A fitted model's guesses for known or invented materials.

ML-GW (G0W0@r2SCAN) gives DyNiZn [F-43m] (remark: 4f levels left out) a predicted band gap of 0.26 eV.
ML-r2SCAN+U gives MoAlCa2O6 [P21/c] a hole mass of 5.7 m_e.